Rough figures, taken from calculations and perturbed at random.

Approximate r2SCAN meta-GGA predicts the ΔE_seg (Si0.5Ge0.5 bulk → interface) for magnesium replacing germanium or silicon at the interface of Si0.5Ge0.5 grown on (001)-oriented germanium (0.78×10¹⁴ cm⁻²) (remark: the alloy is an ordered stand-in) to be about -0.37 eV.
The band offset VBM(MgS) − VBM(Al0.0625Ga0.9375As) for MgS/Al0.0625Ga0.9375As on Ge(110), according to approximate HSE06 with spin–orbit coupling, is -2.68 eV.
According to approximate r2SCAN+rVV10 with HSE06 band edges, the band offset CBM(Ba2ZnN2) − CBM(ThOTe) for tetragonal Ba2ZnN2 (001) on top of tetragonal ThOTe (001) equals about 1.49 eV.
For the S-decorated (21-30) grain boundary of Ru (interstitial site no. 1), the energy of segregation per defect at the approximate r2SCAN meta-GGA level of theory is about -2.40 eV.
